ML estimates for known or invented materials (not first-principles results)

Task: estimate the ML-r2SCAN+rVV10 result for HfAg2Sb2TeSO [No. 15].
Answer: isotopically pure average lattice thermal conductivity at 300 K (r2SCAN, BTE) 1.08 W/(m K)

Task: estimate the ML-r2SCAN+rVV10 result for SnSe [No. 11] (at 300 K).
Answer: κ_lat without phonon-isotope scattering 1.48 W/(m K)

Task: estimate the ML-DFT-r2SCAN result for KAlF4 [No. 11] (at 300 K).
Answer: κ_lat without phonon-isotope scattering 3.12 W/(m K)

Q: What does ML-DFT-r2SCAN give for MgV3O7 [No. 59] (at 300 K)?
A: The κ_lat without phonon-isotope scattering is 4.3 W/(m K).